Output of a DFT surrogate for real and hypothetical materials (not first-principles results)

When the (11-21) face of NbFeB (P-62m, no. 189) is calculated with an ML model of the study of adsorption in HSE06 (starting from r2SCAN's structures), the hybrid-DFT (HSE06) adsorption energy for *H is -1.22 eV.
We ran ML-RPBE on the (0001) face of FePd4Ge2 (R-3m, no. 166) and found that its E_ads(S) from RPBE is -0.29 eV.
When the (001) surface of Ir3O7 (I4/mmm) is calculated with ML-r2SCAN meta-GGA, the r²SCAN adsorption energy of S is -0.08 eV.
We ran an ML model of the study of adsorption in HSE06 (starting from r2SCAN's structures) on the (105) face of Ti3C2N (Immm, no. 71) and found that its hybrid-DFT (HSE06) adsorption energy for *F is -0.69 eV.
We ran ML-r2SCAN meta-GGA on the (100) face of Mg32Sc3B4Mo3C18 (Amm2, no. 38) and found that its r²SCAN adsorption energy of N is -1.21 eV.
We ran ML-RPBE on the (211) face of Cr4RhIr (F-43m, no. 216) and found that its E_ads(Cl) from RPBE is -1.87 eV.
We ran an ML model of the study of adsorption in HSE06 (starting from r2SCAN's structures) on the (221) face of RuPt5Ga2 (Cmmm, no. 65) and found that its hybrid-DFT (HSE06) adsorption energy for *O is 0.61 eV.
We ran an ML model of the study of adsorption in HSE06+D4 (starting from r2SCAN's structures) on the (001) face of Sc4Al6Fe6Ge2C9 (C2/m, no. 12) and found that its carbon adsorption energy E_ads at the HSE06-D4 level is 2.91 eV.
When the (001) face of Lu4Sc2Cu3Te12 (C2/c, no. 15) is calculated with ML-r2SCAN meta-GGA, the r²SCAN adsorption energy of H is -0.07 eV.
We ran ML-RPBE on the (112) face of Ru2HfSn (I4/mmm, no. 139) and found that its E_ads(S) from RPBE is -1.96 eV.
When the (001) surface of TiGeO4 (I41/a) is calculated with ML-RPBE, the E_ads(H) from RPBE is 0.24 eV.
We ran an ML model of the study of adsorption in HSE06 (starting from r2SCAN's structures) on the (110) face of kesterite Ag2CdSnS4 and found that its hybrid-DFT (HSE06) adsorption energy for *N is 2.35 eV.
When the (111) face of NdAl4Au (F-43m, no. 216) is calculated with ML-r2SCAN meta-GGA, the CO adsorption energy using the regularized-restored SCAN (r²SCAN) functional is -1.04 eV.
When the (110) surface of Sr5Pt2Ga5 (C2/m) is calculated with ML-RPBE, the E_ads(O) from RPBE is -1.67 eV.
When the (011) face of HfTa2O7 (P2_12_12_1, no. 19) is calculated with an ML model of the study of adsorption in HSE06 (starting from r2SCAN's structures), the hybrid-DFT (HSE06) adsorption energy for *H is 0.64 eV.
We ran an ML model of the study of adsorption in HSE06+D4 (starting from r2SCAN's structures) on the (21-34) face of B3TbO6 (R-3, no. 148) and found that its energy of adsorption of OH from the D4-corrected HSE06 hybrid functional is 1.81 eV.
We ran ML-RPBE on the (100) surface of La6Zn2N (P21/c) and found that its E_ads(N) from RPBE is -2.21 eV.
When the (10-1) face of GeTi2O6 (C2/m, no. 12) is calculated with ML-r2SCAN meta-GGA, the NH3 adsorption energy using the regularized-restored SCAN (r²SCAN) functional is -1.35 eV.
We ran an ML model of the study of adsorption in HSE06+D4 (starting from r2SCAN's structures) on the (11-20) face of Ba3ScB9O18 (P6_3/m, no. 176) and found that its oxygen adsorption energy E_ads at the HSE06-D4 level is 2.84 eV.
When the (110) face of Ga3Mn4N (Im-3m, no. 229) is calculated with ML-RPBE, the E_ads(Cl) from RPBE is -1.13 eV.
When the (001) surface of TaPd (Cmmm) is calculated with ML-r2SCAN meta-GGA, the r²SCAN adsorption energy of H is -0.60 eV.
We ran ML-RPBE on the (10-10) surface of Sc3N2S (P-3m1) and found that its E_ads(H) from RPBE is -0.70 eV.
When the (0001) face of Ba2Be2O(BO3)2 (P-6c2, no. 188) is calculated with ML-r2SCAN meta-GGA, the r²SCAN adsorption energy of H is 1.10 eV.
When the (101) face of LaNiSi (Pnma, no. 62) is calculated with ML-r2SCAN meta-GGA, the r²SCAN adsorption energy of S is -2.92 eV.
When the (110) surface of Ir2TiGa (Fm-3m) is calculated with ML-r2SCAN meta-GGA, the H2O adsorption energy using the regularized-restored SCAN (r²SCAN) functional is -0.82 eV.
When the (312) face of LaNiO2 (P4/mmm, no. 123) is calculated with ML-RPBE, the E_ads(H) from RPBE is -0.50 eV.
When the (001) face of Sn3RuGa4 (Pmmm, no. 47) is calculated with ML-BEEF-vdW, on RPBE's structures, the H adsorption energy (BEEF-vdW) is 0.19 eV.
When the (11-21) surface of ScFeAl (P-62m) is calculated with ML-RPBE, the E_ads(O) from RPBE is -2.42 eV.
When the (10-10) face of LiTaN2 (P6_3/mmc, no. 194) is calculated with ML-r2SCAN meta-GGA, the r²SCAN adsorption energy of F is -0.71 eV.
We ran ML-RPBE on the (11-23) surface of Ta4WC5 (R-3m) and found that its *COOH adsorption energy ΔE from RPBE is -1.01 eV.
We ran an ML model of the study of adsorption in HSE06+D4 (starting from r2SCAN+rVV10's structures) on the (10-11) face of LaPd6Si3 (P-6m2, no. 187) and found that its energy of adsorption of HCOO from the D4-corrected HSE06 hybrid functional is -2.81 eV.
When the (111) face of FrHg6SbRh2Pb (C222, no. 21) is calculated with an ML model of the study of adsorption in HSE06+D4 (starting from r2SCAN's structures), the energy of adsorption of CO from the D4-corrected HSE06 hybrid functional is -1.82 eV.